Surrogate-model predictions

compound & symmetry & system & theory & remark & result \\
\hline
alpha-Al2O3 & R-3c & Ge_Al–Cu_i complex & ML-predicted HSE06 & shallow levels aren't counted & charge-state transition level (+3/+2) referenced to the VBM 2.16 eV \\
2H-Se2W & P6_3/mmc & Mg_W–Cu_i complex & ML-HSE06 & shallow levels aren't counted & charge-state transition level (+1/0) referenced to the VBM 0.04 eV \\
AlN & - & Si_N–Co_i complex & ML-estimated HSE06 & shallow levels aren't counted & charge-state transition level (+2/+1) referenced to the VBM 1.71 eV \\
2H-MoS2 & P63/mmc & B on Mo's site next to interstitial Co & ML-HSE06 & shallow levels aren't counted & charge-state transition level (0/-1) referenced to the VBM 0.27 eV \\
Si & - & Sb_Si–Se_Si complex & estimated HSE06 & shallow levels aren't counted & charge-state transition level (+1/0) referenced to the VBM 1.02 eV \\
alpha-quartz O2Si & P3_221 & Mg_Si–Na_Si complex & ML-HSE06 & shallow levels aren't counted & charge-state transition level (-3/-4) referenced to the VBM 5.15 eV \\
bixbyite In2O3 & - & S_O–S_O complex & ML-HSE06 & shallow levels aren't counted & charge-state transition level (+6/+4) referenced to the VBM 0.43 eV \\
zircon-type HfO4Si & - & Fe at an interstitial site next to vanadium at an interstitial site & surrogate HSE06 & shallow levels aren't counted & charge-state transition level (+5/+4) referenced to the VBM 1.71 eV \\